Surrogate-model predictions

Within estimated HSE06, a nearest-neighbor pair of a Mn_i interstitial and a Fe_Hf substitution in monoclinic HfO2 in P21/c is found to have a complex binding energy, Fe_Hf(-1) + Mn_i(+4) → Fe_Hf–Mn_i(+3) of 1.7 eV. The Sr_Al-K_i pair in wurtzite AlN was studied in ML-estimated HSE06, where its binding energy (positive if they attract) (Sr_Al(-1) + K_i(+1) → Sr_Al–K_i(0)) equals 0.83 eV. Interstitial Cr next to interstitial Ni in diamond cubic Si in Fd-3m was studied in ML-predicted HSE06, where its neutral binding energy equals 0.3 eV. Cl at an interstitial site and the C_In substitutional defect on neighbouring sites in CuAu-I ordered InGaAs2 in P-4m2 (an ordered alloy) was studied in ML-predicted HSE06, where its defect-pair binding energy for C_In(+1) + Cl_i(+1) → C_In–Cl_i(+2) equals 0.69 eV. Within ML-predicted HSE06, Fe on Zr's site next to interstitial F in monoclinic ZrO2 is found to have a fixed-charge binding energy for Fe_Zr(-1) + F_i(-1) → Fe_Zr–F_i(-2) of -0.06 eV. A nearest-neighbor pair of a Cl_O substitution and arsenic substituting for aluminum in α-Al2O3 was studied in ML-predicted HSE06, where its binding energy for As_Al(+2) + Cl_O(+1) → As_Al–Cl_O(+3) equals -0.55 eV. The Cl_O-La_Si pair in orthorhombic Si2N2O was studied in estimated HSE06, where its binding energy evaluated at the valence band's top equals 0.66 eV. Within ML-HSE06, the Ga_Zr-Li_i complex in Hf0.5Zr0.5O2 in hafnia's polar orthorhombic form, with Hf and Zr in alternate (001) planes is found to have a pair binding energy at total charge -2 of 0.94 eV. Within surrogate HSE06, the F_O-Mg_Ti pair in anatase TiO2 in I41/amd is found to have a binding energy (positive if they attract) (F_O(+1) + Mg_Ti(0) → F_O–Mg_Ti(+1)) of 0.37 eV. Within ML-predicted HSE06, a S_As substitution beside a B_Ga substitution in zinc-blende GaAs in F-43m is found to have a binding energy (Fermi level at mid-gap) of -0.27 eV. A vacant O site immediately neighbouring Nb substituting for In in cubic In2O3 was studied in ML-predicted HSE06, where its energy lowering upon pairing, Nb_In(+2) + v_O(+1) + e⁻ → Nb_In–v_O(+2) equals -0.31 eV. The first-neighbour pair formed by a single Ga atom replacing La and Sn at a site normally held by La in hexagonal La2O3 was studied in ML-HSE06, where its energy gain upon Ga_La(-2) + Sn_La(-1) → Ga_La–Sn_La(-3) equals 0.18 eV. B at a site normally held by Ga and S substituting for O side by side in β-Ga2O3 was studied in ML-predicted HSE06, where its stabilization energy of the pair in B_Ga(0) + S_O(+2) → B_Ga–S_O(+2) equals 1.08 eV. Within ML-estimated HSE06, the B_Si-Sc_Hf complex in hafnon, HfSiO4 is found to have a charge-neutral pair binding energy of 1.08 eV. Mo on the Sc sublattice adjacent to interstitial H in cubic Sc2O3 was studied in surrogate HSE06, where its binding energy (positive if they attract) (Mo_Sc(0) + H_i(-1) → Mo_Sc–H_i(-1)) equals 0.39 eV. The nearest-neighbour pair of the N_O substitutional defect and an extra Li atom between lattice sites in rutile GeO2 in P42/mnm was studied in ML-HSE06, where its binding energy with the Fermi level at the valence band's top equals -1.09 eV. Within ML-estimated HSE06, the Ca_Ga-Cd_In pair in InGaZnO4 in P2/m (an ordered alloy) is found to have a binding energy (positive if they attract) (Ca_Ga(+1) + Cd_In(0) → Ca_Ga–Cd_In(+1)) of 0.35 eV. A B atom at an interstitial site paired with a Li interstitial in h-BN was studied in estimated HSE06, where its charge-conserving binding energy for B_i(-1) + Li_i(+1) → B_i–Li_i(0) equals 2.75 eV. The C_O substitutional defect and an interstitial O atom side by side in wurtzite ZnO in P63mc was studied in estimated HSE06, where its reaction energy gain for C_O(+4) + O_i(0) → C_O–O_i(+4) equals 2.72 eV. Nitrogen replacing an oxygen atom next to a cobalt interstitial in ceria (CeO2) was studied in surrogate HSE06, where its binding energy (positive if they attract) (N_O(+2) + Co_i(+2) → N_O–Co_i(+4)) equals 0.28 eV. The Co_i-H_i complex in 4H-SiC in P63mc was studied in surrogate HSE06, where its binding energy of the pair in charge state 0 equals 1.24 eV. A vacancy left by a missing Al atom directly beside a single Li interstitial in zinc-blende AlAs was studied in ML-predicted HSE06, where its reaction energy gain for v_Al(-1) + Li_i(+1) → v_Al–Li_i(0) equals 0.85 eV. Within ML-predicted HSE06, the Ga_Zr substitutional defect and Mg on the Si sublattice side by side in zircon, ZrSiO4 is found to have a complex binding energy, Ga_Zr(0) + Mg_Si(+1) → Ga_Zr–Mg_Si(+1) of 1.36 eV. The nearest-neighbour pair of one Hf atom in place of a host Ga atom and one Cr atom in an interstitial position in hexagonal GaN was studied in ML-HSE06, where its binding energy (positive if they attract) (Fermi level at the valence band's top) equals -1.38 eV.